Surrogate-model predictions for known or invented materials:

Calculations on 1L phosphorene supported on Cu(111) with ML-r²SCAN+rVV10 yield a unrelaxed work of separation of 1.49 J/m². With ML-r²SCAN+U, we obtain for Mg2AuGaO5 (Pnma) (remark: without LO-TO splitting) a highest zone-center phonon frequency of 712 cm-1. Calculations on the Sc6Co4Si7SnRh3 (116) surface (P-4m2) with ML-r²SCAN yield a surface energy of 1.71 J/m2. Calculations on RbYb7Cd7RhPb11 (P-62m) with ML-r²SCAN yield a bulk modulus of 43.9 GPa. Calculations on the ScPSe (103) surface (P4/nmm) with an ML model of the study of adsorption in HSE06+D4 (starting from r²SCAN's structures) yield an adsorption energy of OH by HSE06+D4 of -0.87 eV. With ML-HSE06, we obtain for RbBa2Ni2F9 (I-42d) a predicted band gap of 6.42 eV. Calculations on Ca3Zn9Ga2 (Immm) with ML-r²SCAN yield a plasma frequency of 4.84 eV. Calculations on β-Al0.5Ga1.5O3/β-Al0.25In0.25Ga1.5O3 on β-Al0.25Ga1.75O3(001) with an ML model of a dielectric-dependent hybrid with spin–orbit coupling (remark: this method failed a lab check) yield an electron barrier from the first layer into the second of -0.40 eV.